Every entry in this file is a machine-learned estimate of what the listed functional would return, not a calculated or measured result. Some random noise has been added.

System: Ni(111) on RuO2(110) (rutile structure) with 12.8 S atoms per square nanometre trapped beneath the film (remark: this method has passed no lab check, and failed one on pairs that react); functional: ML-estimated r2SCAN+rVV10; relaxed work of separation (cost per unit area of detaching the film, with the impurity on the more favourable face): about 0.5 J/m².
Going by ML-estimated r2SCAN, the interfacial work of separation (both surfaces relaxed, impurity retained by the one that binds it more strongly) for Co(0001) on Ti-ended tetragonal perovskite-type PbTiO3(100) with an amount of O equivalent to 0.08 ML between them (remark: not checked against measurements) should be 1.5 J/m2.
Note that the ML-estimated r2SCAN+rVV10 work of separation (relaxed, with the impurity staying on whichever surface gives the lower energy) for CaF2(110) (fluorite structure) covered first with B at 0.40 monolayer coverage and then with La(111) (remark: this method failed a lab check: a work of adhesion's change between two substrates) is 0.6 J/m2.
For the film-substrate work of separation (including relaxation, with the impurity remaining on the surface where it is more stable) of the Al(111)/C49-type TiSi2(010) boundary decorated with Al impurities at 8.0e14 cm⁻² (remark: not checked against measurements), ML-estimated r2SCAN yields 1.6 J/m2.
The ML-estimated r2SCAN prediction for the interfacial work of separation of the In(101)/FeB-type TiSi(001) interface after the addition of Cl at a coverage of 0.58 ML (remark: not checked against measurements) is 0.34 J/m².
Evaluating the work of separation (relaxed, with the impurity staying on whichever surface gives the lower energy) for TiN(001) on Ru-ended caesium chloride-type RuSi(111) with F at 5.5 atoms per nm² between them (remark: not checked against measurements) with ML-estimated r2SCAN gives about 0.5 J/m2.
